Machine-learning estimates, not calculations

{"formula": "HfO2", "sg": "Pca21", "case": "Co migration by the interstitial mechanism, polar orthorhombic, charge +2", "xc": "ML-r2SCAN", "diffusion barrier [eV]": 2.63}
{"formula": "BN", "sg": "F-43m", "case": "first-neighbour pair formed by the B monovacancy and the Ga-on-B substitution", "xc": "ML-HSE06", "remark": "shallow levels aren't counted", "charge transition level (0/-1) below the conduction band minimum [eV]": 3.81}
{"formula": "CaF2", "sg": "Fm-3m", "case": "nearest-neighbor pair of an extra, interstitial F atom and substitutional Zn on the Ca sublattice", "xc": "ML-estimated HSE06", "neutral complex dissociation energy [eV]": 0.51}
{"formula": "silicon", "case": "Te on Si's site next to interstitial Cu", "xc": "ML-HSE06", "binding energy at E_F = the valence band's top [eV]": -0.7}
{"formula": "ZnTe", "sg": "F-43m", "case": "Nb hopping via vacancies, zinc-blende, on Zn's site, paired with a vacancy of Zn, charge +1", "xc": "ML-HSE06", "migration barrier [eV]": 1.62}
{"formula": "wurtzite ZnO", "sg": "P63mc", "case": "substitutional F on the O site next to Zr occupying one Zn site", "xc": "surrogate HSE06", "binding energy evaluated at mid-gap [eV]": -1.17}
{"formula": "4H-SiC", "case": "interstitial H next to interstitial Ni", "xc": "estimated HSE06", "binding energy (positive if they attract) (Fermi level at the conduction band's bottom) [eV]": 0.44}
{"formula": "wurtzite BeO", "case": "H interstitial beside substitutional In on the Be sublattice", "xc": "ML-predicted HSE06", "remark": "shallow levels aren't counted", "ε(0/-2) measured down from the conduction band edge [eV]": 1.28}
{"formula": "monoclinic ZrO2", "sg": "P21/c", "case": "empty O lattice site in the first coordination shell of one P atom in place of a host O atom", "xc": "estimated HSE06", "defect-pair binding energy for P_O(+1) + v_O(+2) → P_O–v_O(+3) [eV]": 0.82}
{"formula": "Y2O3", "case": "As in interstitial configuration in charge state +5, bixbyite", "xc": "estimated HSE06", "activation energy for migration [eV]": 2.35}
{"formula": "zinc-blende GaAs", "case": "C on Ga's site next to Cl on As's site", "xc": "ML-estimated HSE06", "Fermi-level-dependent binding energy at the valence band's top [eV]": -0.11}
{"formula": "GeO2", "sg": "P42/mnm", "case": "carbon migration by the vacancy mechanism, rutile, on O's site, paired with a vacancy of O, charge 0", "xc": "surrogate r2SCAN", "migration barrier [eV]": 2.85}
{"formula": "β-Si3N4", "sg": "P63/m", "case": "Sc substituting for Si directly beside the O-on-N substitution", "xc": "ML-HSE06", "energy lowering upon pairing, O_N(-1) + Sc_Si(-1) → O_N–Sc_Si(-2) [eV]": 0.08}
{"formula": "SiO2", "sg": "P3221", "case": "H migration by the interstitial mechanism, α-quartz, charge -1", "xc": "ML-predicted r2SCAN", "migration barrier [eV]": 0.74}
{"formula": "2H-AlN", "case": "Fe_Al-Li_Al complex", "xc": "ML-predicted HSE06", "remark": "shallow levels aren't counted", "0/-1 thermodynamic level (from VBM) [eV]": 1.14}
{"formula": "zinc-blende AlAs", "case": "interstitially diffusing W in the +1 charge state", "xc": "estimated r2SCAN", "migration barrier [eV]": 1.26}